* KLiZnSbP (#129), (001) surface: ML-r²SCAN+rVV10 surface energy σ 0.36 J/m²
* C9H17NO2 (#2), (100) surface: ML-DFT (r2SCAN) surface energy σ 0.07 J/m²
* Cs2InAlTe4 (C2), (001) surface: ML-DFT (r2SCAN) surface energy σ 0.12 J/m²
* N4Sb3As (#156), (11-20) surface: ML-r²SCAN+rVV10 surface energy σ 0.76 J/m²
* Sc2GeTe (#122), (110) surface: ML-DFT (r2SCAN) surface energy σ 0.64 J/m²
* MgBe2Te3 (#136), (101) surface: ML-r²SCAN+rVV10 surface energy σ 0.46 J/m²
* Mg9Ag3Bi3Pb (#189), (21-31) surface: ML-DFT (r2SCAN) surface energy σ 0.56 J/m²
* SrNd2Os3Si9 (#42), (001) surface: ML-DFT (r2SCAN) surface energy σ 1.45 J/m²
* Zr3Ti2Cu13Rh3Au3 (P63/mmc), (10-12) surface: ML-DFT (r2SCAN) surface energy σ 1.83 J/m²
* K9La2B3Se3S9 (#2), (010) surface: ML-r²SCAN+rVV10 surface energy σ 0.37 J/m²
* NaAgPbS2 (#129), (212) surface: ML-r²SCAN+rVV10 surface energy σ 0.44 J/m²
* LiUNbPo6 (#14), (011) surface: ML-DFT (r2SCAN) surface energy σ 0.22 J/m²